Estimates for ideal, clean interfaces

Formula  Theory  Work of separation W_sep [J m⁻²]
orthorhombic Sr2Ta2O7(010)/tetragonal BiOCl(001) stack  ML-predicted r2SCAN+rVV10  0.38
tetragonal Cr5B3(101)/cubic CoSi2(110) stack  ML-predicted r2SCAN+rVV10  4.6
cubic Co2MnSi(110)/fcc Pt(100) stack  ML-predicted r2SCAN+rVV10  4.71
I41/amd Sn(100) on P63/mmc Co(10-10)  ML-predicted r2SCAN+rVV10  2.74